Properties predicted by machine learning (not first-principles results).

We ran ML-r2SCAN+rVV10 on NdSc3Te6 (space group P21/m) and found that its static permittivity is 22.2.
We ran ML-r2SCAN and r2SCAN+rVV10 on cubic Ho2CdS4 (space group Fd-3m, No. 227) and found that its static permittivity is 13.0.
We ran ML-r2SCAN and r2SCAN+rVV10 on hexagonal GaTaW11Se6S18 (space group P63/mcm, No. 193) and found that its static permittivity is 11.2.
When triclinic Li2MgSnNb2W3O18 (space group P1, No. 1) is calculated with ML-r²SCAN, the static permittivity is 28.7.
We ran ML-HSE on orthorhombic LuHfTaS6 (space group P212121, No. 19) and found that its static permittivity is 27.2.
We ran ML-r2SCAN and r2SCAN+rVV10 on MgMn4S5 (space group R-3m) and found that its static permittivity is 19.1.
We ran ML-r²SCAN on tetragonal Ba2MgSe2F2 (space group P-4m2, No. 115) and found that its static permittivity is 10.3.
We ran ML-r²SCAN on Li2WO4 (space group I-4) and found that its static permittivity is 5.31.
We ran ML-r2SCANh on Li5Ag3Ti3GeO12 (space group P-1) and found that its static permittivity is 20.6.
When cubic Zn4MnSe5 (space group Fd-3m, No. 227) is calculated with ML-r2SCAN+rVV10 and PBEsol+U, the static permittivity is 11.1.
When orthorhombic Ba3Co2O5Cl2 (space group Imm2, No. 44) is calculated with ML-r2SCAN+U and HSE06, the static permittivity is 19.0.
When tetragonal SrHf2Ag2O6 (space group P4/nnc, No. 126) is calculated with ML-r²SCAN, the static permittivity is 23.3.
We ran ML-HSEsol on rhombohedral PbCuO2 (space group R-3m, No. 166) and found that its static permittivity is 18.6.
We ran ML-r2SCAN+U and HSE06 on monoclinic MgCoCl4 (space group P2/m, No. 10) and found that its static permittivity is 5.71.
When rhombohedral K4ZnAs2 (space group R-3m, No. 166) is calculated with ML-r2SCAN and r2SCAN+rVV10, the static permittivity is 7.6.
We ran ML-r2SCAN+U and HSE06 on rhombohedral CaMg3VO5 (space group R3m, No. 160) and found that its static permittivity is 11.0.